Properties predicted by machine learning for possibly hypothetical materials (not first-principles results):

We ran ML-r2SCAN meta-GGA on Cu$_{9}$MgCa$_{2}$ (P4/mmm) and found that its reflectivity at 650 nm is 76.4 %.